Q: What does ML-PBEsol+SOC give for Rh4Sn5NiSc8La2 [P1]?
A: The room-temperature resistivity is 129 μΩ cm.

Task: estimate the ML-r2SCAN result for Pt8SnCuAl2 [C2/m].
Answer: room-temperature resistivity 16 μΩ cm

Q: What does ML-r2SCAN give for SnMgB4 [P6/mmm]?
A: The room-temperature resistivity is 8 μΩ cm.

Task: estimate the ML-r2SCAN result for Zn2Ga2Fe4CoPt2 [P4mm].
Answer: room-temperature resistivity 15 μΩ cm

Task: estimate the ML-PBEsol result for Ga2Li [P4/mmm].
Answer: room-temperature resistivity 11 μΩ cm

Q: What does ML-r2SCAN give for In11Ac3 [Immm]?
A: The room-temperature resistivity is 46 μΩ cm.

Q: What does ML-r2SCAN give for Rh4CdNb8Sr2S18 [Amm2]?
A: The room-temperature resistivity is 179 μΩ cm.

Q: What does ML-r2SCAN give for Y4CuGa [C2/c]?
A: The room-temperature resistivity is 149 μΩ cm.

Task: estimate the ML-r2SCAN result for Ta9InTe3AsSe [P3m1].
Answer: room-temperature resistivity 98 μΩ cm

Q: What does ML-r2SCAN give for La8InGa2 [Immm]?
A: The room-temperature resistivity is 193 μΩ cm.

Q: What does ML-PBEsol+SOC give for Au6AgHf [C2/m]?
A: The room-temperature resistivity is 19 μΩ cm.

Task: estimate the ML-r2SCAN result for Se2Ni [I4/mmm].
Answer: room-temperature resistivity 32 μΩ cm

Task: estimate the ML-r2SCAN result for CuIn4Cd2V2S12 [P-1].
Answer: room-temperature resistivity 158 μΩ cm

Task: estimate the ML-PBEsol result for CdLa [Pm-3m].
Answer: room-temperature resistivity 51 μΩ cm

Task: estimate the ML-PBEsol+SOC result for La2H5 [I41/amd].
Answer: room-temperature resistivity 41 μΩ cm

Q: What does ML-r2SCAN give for AuOs3Hf4 [P3]?
A: The room-temperature resistivity is 32 μΩ cm.

Q: What does ML-r2SCAN give for MnHfGe [P4/nmm]?
A: The room-temperature resistivity is 63 μΩ cm.

Task: estimate the ML-r2SCAN result for CoN [Fm-3m].
Answer: room-temperature resistivity 18 μΩ cm

Q: What does ML-r2SCAN give for AlScMg2 [Fm-3m]?
A: The room-temperature resistivity is 16 μΩ cm.

Task: estimate the ML-r2SCAN result for IrTa2Si [P42/n].
Answer: room-temperature resistivity 110 μΩ cm

Q: What does ML-PBEsol give for Sn2FeAu5B2 [P4/mbm]?
A: The room-temperature resistivity is 45 μΩ cm.

Task: estimate the ML-r2SCAN result for YNiIn2 [I4/mmm].
Answer: room-temperature resistivity 20 μΩ cm

Task: estimate the ML-PBEsol+SOC result for Sc6GaTe5 [C2/m].
Answer: room-temperature resistivity 35 μΩ cm

Task: estimate the ML-r2SCAN result for TaB2 (tantalum diboride) [P6/mmm].
Answer: room-temperature resistivity 11 μΩ cm

Task: estimate the ML-r2SCAN result for Ru4CuMn [P4332].
Answer: room-temperature resistivity 55 μΩ cm

Q: What does ML-r2SCAN give for AlRu2Y2 [Cmce]?
A: The room-temperature resistivity is 49 μΩ cm.

Task: estimate the ML-r2SCAN result for Al2RhSc [Pnma].
Answer: room-temperature resistivity 67 μΩ cm

Task: estimate the ML-r2SCAN result for RhCu5Pt6 [P-3m1].
Answer: room-temperature resistivity 8 μΩ cm

Task: estimate the ML-r2SCAN result for LuHCl [R-3m].
Answer: room-temperature resistivity 94 μΩ cm

Task: estimate the ML-PBEsol result for Ni2CuHo [Cmcm].
Answer: room-temperature resistivity 18 μΩ cm

Task: estimate the ML-r2SCAN result for Rb6CaO [C2/c].
Answer: room-temperature resistivity 13 μΩ cm

Q: What does ML-r2SCAN give for In6Al10Nb9Zr5C10 [Pm]?
A: The room-temperature resistivity is 32 μΩ cm.